Estimates, from a fitted model

For each compound: ML-estimated band gap [eV]; ML-estimated thermal conductivity k [W/(m K)]; ML-estimated mean atomic volume [Å³]; ML-estimated Debye characteristic temperature [kelvins]; ML-estimated dielectric constant
K1.2Cs0.8Ga2SeS3: 3.2, 1.05, 27.8, 204, 8.3
Mg$_2$NiP$_2$: 0.64, 11.7, 16.40, 412, 19.0
SFRO (Sr$_2$FeReO$_6$): 0.46, 2.91, 12.33, 404, 21.8
GeTe$_{0.92}$O$_{0.08}$: 0.65, 1.30, 26.7, 210, 83
BiK$_4$As$_3$Se$_7$: 1.1, 0.52, 30.0, 167, 17.4
RbAgZrSe3: 1.2, 0.60, 26.6, 179, 36.6
Hg3PSe4Br: 2.3, 0.395, 27.1, 138, 19.1
Na3MoBr0.15Cl5.85: 2.9, 1.01, 25.0, 213, 5.4
SrCe$_3$La$_2$O$_{10}$: 3.5, 2.98, 15.49, 402, 24.3
Ta2Ni7S12: 0.62, 2.48, 16.37, 309, 16.1
Sr2As2Se5 (P21): 1.5, 0.75, 27.2, 206, 18.1
SnAl$_4$C$_4$: 1.9, 10.2, 12.56, 622, 15.9
TbKGeO$_4$: 5.1, 2.83, 15.49, 371, 10.0
Na$_{0.25}$Li$_{0.75}$ZnN: 1.9, 6.4, 10.43, 586, 13.8
Pr0.4Te0.6IO: 2.4, 1.05, 26.9, 158, 12.0
KAsS$_2$: 2.2, 1.51, 27.6, 188, 10.6
TlDyS$_2$: 2.0, 1.30, 25.8, 209, 23.6
Li$_{0.7}$Cs$_{0.3}$InSe$_2$ (Pna2$_1$, no. 33): 2.6, 1.51, 28.2, 201, 8.9
Mo$_{0.3}$W$_{0.7}$S$_2$: 2.0, 81, 17.77, 274, 11.5
TeS$_{0.26}$O$_{1.74}$: 3.2, 1.93, 16.77, 220, 16.8
Ge$_{0.48}$TePb$_{0.52}$: 0.50, 0.73, 30.9, 150, 36.1
RbNa$_{0.85}$Li$_{0.15}$SO$_4$: 7.3, 1.13, 15.01, 342, 6.2
ZnBr: 3.5, 3.25, 27.4, 158, 7.5
Nd$_{1.4}$La$_{0.6}$Pb$_2$O$_7$: 2.3, 1.52, 14.53, 358, 19.9